ML estimates for possibly hypothetical materials (not calculations).

Mg7CdSi8Ag16Se32 (Pm) by ML-r²SCAN+rVV10 -> estimated direct band gap 1.4 eV
HgCaSi2As4 (No. 82) by ML-r2SCAN meta-GGA -> largest shear piezoelectric strain coefficient 40 pC/N